Approximate values from a learned model for real and hypothetical materials:

Ag₂SiS₃ (001) (P2₁/c) grown on Zr₃GeO₈ (001) (I4̄2m) / ML-r2SCAN+rVV10 / interface dipole potential: 0.14 eV
Ge (100) (Fd3̄m) grown on BaZnOS (001) (Cmcm) / ML-r2SCAN+rVV10 / interface dipole potential: 1.27 eV
LaCd (100) (Pm3̄m) grown on Cu₃VS₄ (100) (P4̄3m), lattice match 2 / ML-r2SCAN+rVV10 / interface dipole potential: -1.53 eV
MgAl₂O₄ (100) (Fd3̄m) grown on Ca₃WO₆ (010) (P2₁/c) / ML-r2SCAN+rVV10 / interface dipole potential: 1.75 eV
Cu₂HgGeS₄ (110) (I4̄2m) grown on YCuS₂ (100) (Pnma) / ML-r2SCAN+rVV10 / interface dipole potential: 0.15 eV
Fd-3m PrPt2(110) on Cmc21 BaMgF4(010), fit 2 / ML-r2SCAN+rVV10 / interface dipole potential: 0.73 eV
NbAs₂ (001) (C2/m) grown on MgTe (101̄0) (P6₃mc) / ML-r2SCAN+rVV10 / interface dipole potential: -0.61 eV
BaTiO₃ (100) (Amm2) grown on CaF₂ (111) (Fm3̄m) / ML-r2SCAN+rVV10 / interface dipole potential: 0.44 eV
Pm-3m MgAu(110) on Fm-3m LiCl(100), fit 2 / ML-r2SCAN+rVV10 / interface dipole potential: 0.71 eV
ScPd₃ (111) (Pm3̄m) grown on KLaO₂ (101̄4) (R3̄m) / ML-r2SCAN+rVV10 / interface dipole potential: 3.03 eV
Ca₂SnO₄ (010) (Pbam) grown on Bi₂TeO₆ (110) (Cmce) / ML-r2SCAN+rVV10 / interface dipole potential: -0.93 eV
Mn₃Ga (001) (I4/mmm) grown on Sb₂Se₃ (100) (Pnma) / ML-r2SCAN+rVV10 / interface dipole potential: -0.47 eV